Task: estimate the ML-r2SCAN+rVV10 result for Nb₂MoO₇ (C2/m).
Answer: plasma frequency ωp 1.16 eV

Task: estimate the ML-r2SCAN+rVV10 with HSE06 band edges result for Fm-3m CoO(100) on Pmn21 Cu2HgSiS4(010).
Answer: VBO (CoO relative to Cu₂HgSiS₄) 0.31 eV

Q: What does ML-HSE06 with spin-orbit coupling give for KMg4Sb3 (P4/mmm)?
A: The predicted electronic band gap is 1.05 eV.

Q: What does ML-r2SCAN with HSE06's shift give for amorphous Se73Sc27 oxide (remark: a learned potential made the glass; this method failed a lab check)?
A: The predicted optical band gap Eg from the Tauc plot is 4.69 eV.

Task: estimate the ML-r²SCAN result for melt-quenched amorphous Te-Ge-As-Sn (32 at.% Ge, 15 at.% As and 5 at.% Sn, balance Te) (remark: a learned potential made the glass).
Answer: DC dielectric constant 28.5

Q: What does ML-r²SCAN give for Zr₃PN (Cmcm)?
A: The predicted electronic band gap is 0.00 eV.

Q: What does ML-r²SCAN give for Hf₆TaSi₂W₃ (Pnma)?
A: The shear modulus is 74 GPa.

Task: estimate the ML-r²SCAN result for Ba₂Cu₅Zn₄ (Fmmm).
Answer: ΔHf -0.08 eV per atom